Values estimated by a neural network for real and hypothetical materials (not calculations)

Crystal & Symmetry & Functional & Result \\
\hline
SeTa₃Te₇W & R3m, rhombohedral & ML-r2SCAN+rVV10 & K_0 42.2 GPa \\
ScCrF5 & P21/m & ML-r2SCAN+U & formation energy per atom -3.58 eV atom⁻¹ \\